# ML estimates for known or invented materials (not first-principles results)

FrAlH2 in Cmcm, orthorhombic / ML-DFT-r2SCAN / hole mass 0.4 m_e
CaBeB2Se5 in P21/c, monoclinic / ML-DFT-HSE06 / electronic permittivity 5.6
non-crystalline silicon titanium oxynitride (Ti/(Si+Ti) = 0.33, N/(N+O) = 0.12) / an ML model of a learned potential / density 2.7 g/cm³
crystalline zirconium gate on hafnium silicate / ML-DFT-r2SCAN (remark: a learned potential made the glass) / unrelaxed work of separation 3.1 J/m²
Lu6MoO12 in R-3, Mo on Lu's site, in the growth that favours it most / ML-r²SCAN with HSE06 band edges (remark: further charges may be stable) / formation energy with Fermi level in mid gap -1.9 eV
Ag2CdGeTe3Se in Cm, monoclinic / ML-HSE06+D3 / estimated band gap 0.7 eV
NaCaMg in Imma, orthorhombic / ML-DFT-r2SCAN / bulk modulus 19 GPa
CaZrV2O8 in I-4m2, interstitial H, in the growth that favours it most / ML-r²SCAN with HSE06 band edges (remark: further charges may be stable) / formation energy with Fermi level in mid gap -0.1 eV